Surrogate-model predictions for materials that may not exist (not simulated directly).

ML-r2SCAN meta-GGA gives the (110) TiAs surface (P4/mmm) an adsorption energy of NH3 by r2SCAN of -1.0 eV.

ML-RPBE gives the (110) Ag₂Ir₃Mn surface (P4/mmm) an adsorption energy of H by RPBE of -0.5 eV.

ML-r2SCAN meta-GGA predicts that the (100) FeVNb₁₀Sb₆Te₉As surface (Amm2) has an adsorption energy of N by r2SCAN of -0.6 eV.

ML-BEEF-vdW, on RPBE's structures predicts that the (110) AlVTi₂C surface (P4/mmm) has an adsorption energy of N by BEEF-vdW of -2.5 eV.

ML-RPBE predicts that the (0001) C₂Ti₅N₃ surface (R3̄m) has an adsorption energy of H by RPBE of -0.9 eV.

ML-r2SCAN meta-GGA predicts that the (110) RhFe₇O₁₂ surface (P1̄) has an adsorption energy of OOH by r2SCAN of 3.4 eV.

ML-r2SCAN meta-GGA predicts that the (101) InRh₂Np₂ surface (P4/mbm) has an adsorption energy of N by r2SCAN of -1.5 eV.

ML-RPBE gives the (110) TaHo₃C₄ surface (Cmmm) an adsorption energy of Cl by RPBE of -2.6 eV.

an ML model of the study of adsorption in HSE06 (starting from r2SCAN's structures) predicts that the (10-1) surface of ZrTi4N6 (C2/m) has an adsorption energy of Cl by HSE06 of -1.4 eV.

an ML model of the study of adsorption in HSE06 (starting from r2SCAN's structures) gives the (001) surface of K2NaFeO3 (I-4m2) an adsorption energy of CO by HSE06 of -0.6 eV.

ML-r2SCAN meta-GGA predicts that the (201) Ge₂Te surface (Pmma) has an adsorption energy of CO by r2SCAN of -0.3 eV.

an ML model of the study of adsorption in HSE06 (starting from r2SCAN+rVV10's structures) gives the (011̄3) ZnLi₂Se₂ surface (P3m1) an adsorption energy of S by HSE06 of 0.5 eV.

ML-RPBE gives the (201) Al₄PtIr₃La₂ surface (P4̄m2) an adsorption energy of CO by RPBE of -1.7 eV.

ML-r2SCAN meta-GGA predicts that the (112) SnIn₃Pt₄Ba₂ surface (P4̄m2) has an adsorption energy of H by r2SCAN of -0.4 eV.

ML-RPBE gives the (211) Cu₇CaO₁₂ surface (Im3̄) an adsorption energy of H by RPBE of -2.0 eV.

ML-r2SCAN meta-GGA predicts that the (001) surface of CsLaFe4P4 (P4/mmm) has an adsorption energy of O by r2SCAN of -0.4 eV.

ML-r2SCAN meta-GGA predicts that the (111) HfO₂ surface (Pbcn) has an adsorption energy of F by r2SCAN of 0.6 eV.

ML-r2SCAN meta-GGA predicts that the (321) surface of La2C3 (I-43d) has an adsorption energy of C by r2SCAN of 2.2 eV.

ML-RPBE predicts that the (001) SbH₆C₄Al₄ surface (P2₁/m) has an adsorption energy of CO by RPBE of -0.1 eV.

ML-r2SCAN meta-GGA gives the (101) surface of Y2InAg10Sb5 (P4/mmm) an adsorption energy of NH3 by r2SCAN of -1.0 eV.

an ML model of the study of adsorption in HSE06+D4 (starting from r2SCAN's structures) predicts that the (100) Pd₂ZnS₃ surface (Pm) has an adsorption energy of HCOO by HSE06+D4 of -0.9 eV.

ML-r2SCAN meta-GGA predicts that the (001) surface of Ti10Al2In11W4 (Immm) has an adsorption energy of H by r2SCAN of -0.4 eV.

ML-r2SCAN meta-GGA predicts that the (111) AuRh₂Sc surface (P4/mmm) has an adsorption energy of H by r2SCAN of -0.9 eV.

ML-RPBE gives the (111) surface of Mo2AlB2 (P4/mbm) an adsorption energy of CO by RPBE of -1.5 eV.